Throughout this document, values are a machine-learned model's estimates of what the named functional would produce, not calculations or measurements. Some random noise has been added.

The predicted interface segregation energy (referenced to the dopant inside the semiconductor, negative if the best interface site attracts it) for an extra Ta atom between lattice sites at the plane of contact between LaB6 (relaxed from COD 2104747) and Si(001) (remark: an idealized interface), using surrogate r2SCAN, is -2.17 eV.
Checked the surrogate r2SCAN interface segregation energy (referenced to the dopant inside the semiconductor, negative if the best interface site attracts it) for the amorphous CaO/Si(001) interface with an interstitial Ni atom (remark: an idealized interface; a learned potential made the glass) and got -0.3 eV.
Going by surrogate r2SCAN, the interfacial segregation energy for an interstitial Ru atom where YPb2 meets Si(001) (remark: an idealized interface) should be -2.16 eV.
Surrogate r2SCAN predicts the segregation energy per atom (most stable interface position minus a position inside the semiconductor) for one Pd atom in an interstitial position in the interfacial region of Zr5Ge3/Si(111) (remark: an idealized interface) to be -1.7 eV.
The predicted dopant segregation energy (positive if the dopant prefers the semiconductor interior to every interface site) for a single B atom replacing Ge at the plane of contact between Al and Ge(111) (remark: an idealized interface), using surrogate r2SCAN, is -0.21 eV.
The short answer is that the surrogate r2SCAN segregation energy (best interface site versus semiconductor bulk, negative values favour pile-up) for the Cr interstitial where amorphous Al0.6Ti0.4O1.7 meets Si(001) (remark: an idealized interface; a learned potential made the glass) is about -0.1 eV.
With the surrogate r2SCAN functional, the dopant segregation energy (positive if the dopant prefers the semiconductor interior to every interface site) for the Mg-on-Si substitution where Cu meets Si(001) (remark: an idealized interface) works out to -2.53 eV.
In surrogate r2SCAN, the interfacial segregation energy associated with one Cl atom in an interstitial position at the interface of Si(111) with an overlayer of PdGe (MnP type) (remark: an idealized interface) is -2.9 eV.
The short answer is that the surrogate r2SCAN segregation energy (dopant energy at the best interface site minus that inside the semiconductor) for an extra Na atom between lattice sites at the interface between HfB2 and Si(001) (remark: an idealized interface) is -1.99 eV.
Using surrogate r2SCAN, we find that the energy of segregation (dopant at the optimal interface site minus dopant in the semiconductor) for H at an interstitial site at the interface between SrSi and SiGe(110) (remark: an idealized interface) is -1.6 eV.
Estimated segregation energy (energy change on moving the dopant from inside the semiconductor to its most stable interface site) for an interstitial O atom at the plane of contact between Bi (arsenic type) and Ge(111) (remark: an idealized interface) (surrogate r2SCAN): -0.7 eV.
We report the surrogate r2SCAN dopant segregation energy (best interface site relative to the semiconductor interior, negative if the interface is preferred) for Al on the Si sublattice at the plane of contact between BaGe and Si(001) (remark: an idealized interface) as -1.1 eV.
